Values estimated by a neural network for real and hypothetical materials (not simulated directly)

In0.25Al0.0625Ga0.6875Sb/AlAs1−xSbx (x = 0.875) heterostructure, (001) orientation, at the in-plane lattice constant of GaSb
functional: ML-HSE06 + SOC
remark: this method failed a lab check
conduction-band edge of AlAs0.125Sb0.875 above that of In0.25Al0.0625Ga0.6875Sb: 0.44 eV

Ge/In0.1875Al0.8125As0.125P0.875 heterostructure, (001) orientation, at the in-plane lattice constant of Si0.25Ge0.75
functional: ML-HSE06 + SOC
remark: this method failed a lab check
conduction-band edge of In0.1875Al0.8125As0.125P0.875 above that of Ge: -0.24 eV